| formula | space group | case | functional | result |
|---|---|---|---|---|
| TcClF3 | Imm2 | - | ML-r2SCAN+rVV10 and r2SCAN | frequency of the highest polar LO mode 690 cm⁻¹ |
| HgCdPF | P4/nmm | - | ML-r²SCAN | frequency of the highest polar LO mode 387 cm⁻¹ |
| Si3SeS3 | P2_1/m | absolute temperature 300 K | ML-r2SCAN+rVV10 | median lifetime of the phonons responsible for heat conduction 7.1 ps |
| Gd2Sn2O7 | Fd-3m | - | ML-r²SCAN | Debye temp. (from avg. phonon frequency) 647 K |
| K2Co3(P2O7)2 | P-1 | - | ML-r2SCAN+U | predicted minimum direct band gap 3.36 eV |
| Mn2VO4 | P-3m1 | at 300 K | ML-r2SCAN+U | heat-carrier mean free path (median) 20.5 nm |
| In12Te10PdAu2S5 | Pmma | - | ML-r2SCAN+rVV10 | imaginary dielectric function ε_2 (interband only) at 3 eV 9.9 |
| SrZnO2 | I-42d | - | ML-HSE | reflectance in the transparent region below the gap 0.092 |